1. monoclinic Ni7Fe21Mn2 (P2/m): ML-DFT (r2SCAN) predicted bandgap energy 0.0 eV
2. trigonal Ga6La3Sr3N8 (P31m): ML-hybrid DFT (HSE06) predicted bandgap energy 0.0 eV
3. La5Si3/aluminum arsenide (110) contact: ML-DFT (r2SCAN) interfacial energy -0.8 J/m^2
4. yttrium tantalate (−111) (M′-fergusonite type)/antimony(0001) interface: ML-r2SCAN+rVV10 (remark: this method failed a lab check) separation work 0.3 J/m^2
5. tetragonal InCrY2 (P4/mmm): ML-DFT (r2SCAN) rigidity modulus 35 GPa
6. zinc oxide (11−20) (wurtzite type)/tin(100) interface: ML-r2SCAN+rVV10 with HSE06 band edges Schottky barrier Φn -0.1 eV
7. amorphous Fe35Co36P29: ML-DFT (r2SCAN) (remark: a learned potential made the glass; the modulus is about 15% above a fully relaxed glass's) E-modulus 165 GPa
8. amorphous Hf28.8Mg4.2Sc2.1O64.9: ML-DFT (r2SCAN) (remark: a learned potential made the glass) dielectric constant κ (static) 19
9. monoclinic Cd2Ca4Si3F24 (C2/m): ML-DFT (r2SCAN) effective mass of holes 17 m_e
10. triclinic Ag2VO6As (P-1), substitutional Mo on the vanadium site: ML-DD-RSH-CAM (remark: further charges may be stable) donor level (1+/0) above Ev 2.0 eV
11. monoclinic HgCu2SiTe2Se2 (C2), substitutional N on the Se site: ML-r2SCAN+rVV10 with HSE06 band edges (remark: further charges may be stable) acceptor ionization energy (0/1−) 0.0 eV
12. potassium tetrachloropalladate(II) (001) [P4/mmm]/palladium(II) selenide (001) [P42/mbc] interface: ML-r2SCAN+rVV10 (remark: this method failed a lab check) ideal work of separation (W_sep) 0.4 J/m^2